Estimated by a model fitted to DFT

Formula; Space group; Case; Method; Remark; Result
ZnS; -; Pt interstitial, q = +1, zinc-blende; ML-predicted r2SCAN; -; energy barrier for diffusion (excluding formation) 0.45 eV
3C-SiC; F-43m; Cl_C-Mo_Si complex; ML-HSE06; shallow levels aren't counted; transition level above valence band (+2/+1) 1.71 eV